Properties predicted by machine learning for known or invented materials (not simulated directly):

We ran ML-r²SCAN on Ni and Fe on each other's sites in Zn3Fe2Ni3Au9 (R-3m) (charge: 0) and found that its swap energy ΔE_swap for two nearby atoms is -0.08 eV.
We ran ML-r2SCAN+rVV10 on the (Mg_Zn + Zn_Mg) defect complex in MgZnO₂ (R3m, No. 160) (charge: 0) and found that its swap energy ΔE_swap for two nearby atoms is -0.02 eV.
We ran ML-r²SCAN on Ge and Sc on each other's sites in ScGe2 (Cmcm) (charge: 0) and found that its swap energy ΔE_swap for two nearby atoms is 2.79 eV.
When Au and Sc on each other's sites in ScAu (Pm-3m) (charge: 0) is calculated with ML-r²SCAN, the swap energy ΔE_swap for two nearby atoms is 2.00 eV.
When Ni and Si on each other's sites in NiSi2 (Cmce) (charge: 0) is calculated with ML-r²SCAN, the swap energy ΔE_swap for two nearby atoms is 1.79 eV.
We ran ML-r²SCAN on the (B_Re + Re_B) defect complex in BReSi (P6̄2m, No. 189) (charge: 0) and found that its swap energy ΔE_swap for two nearby atoms is 4.14 eV.
When the (Al_Ni + Ni_Al) defect complex in La₃NiAlS₇ (P6₃, No. 173) (charge: 0) is calculated with ML-r²SCAN, the swap energy ΔE_swap for two nearby atoms is 1.25 eV.
We ran ML-r2SCAN+U on Ba and Na on each other's sites in Na2BaMo2O8 (C2/c) (charge: 0) and found that its swap energy ΔE_swap for two nearby atoms is 1.24 eV.
We ran ML-r²SCAN on the (Al_Mo + Mo_Al) defect complex in AlMo₃Cl₂ (P6₃/mmc, No. 194) (charge: 0) and found that its swap energy ΔE_swap for two nearby atoms is 2.65 eV.
We ran ML-r²SCAN on the interchange of one Sn atom and one V atom in V₁₂CrSn₃ (Pmmm, No. 47) (charge: 0) and found that its swap energy ΔE_swap for two nearby atoms is 0.53 eV.
We ran ML-r2SCAN+rVV10 on the (N_Zr + Zr_N) defect complex in CrZr₃₁O₁₅N₃₃ (P1, No. 1) (charge: 0) and found that its swap energy ΔE_swap for two nearby atoms is 7.71 eV.
We ran ML-r²SCAN on the (Ba_Nb + Nb_Ba) defect complex in Ba₅Nb₂O₁₀ (Cmc2₁, No. 36) (charge: 0) and found that its swap energy ΔE_swap for two nearby atoms is 2.91 eV.
We ran ML-r²SCAN on the (Ge_Pd + Pd_Ge) defect complex in Pd₄InGe (Pnma, No. 62) (charge: 0) and found that its swap energy ΔE_swap for two nearby atoms is 1.68 eV.
We ran ML-r²SCAN on the interchange of one Sc atom and one V atom in ScV₃N₄ (Pm3̄m, No. 221) (charge: 0) and found that its swap energy ΔE_swap for two nearby atoms is 0.01 eV.
We ran ML-r²SCAN on the (Ge_Ir + Ir_Ge) defect complex in HfIr₂Ge₂ (I4/mmm, No. 139) (charge: 0) and found that its swap energy ΔE_swap for two nearby atoms is 2.00 eV.
We ran ML-r²SCAN on Hf and Ti on each other's sites in HfTiIn2 (P4/mmm) (charge: 0) and found that its swap energy ΔE_swap for two nearby atoms is 0.23 eV.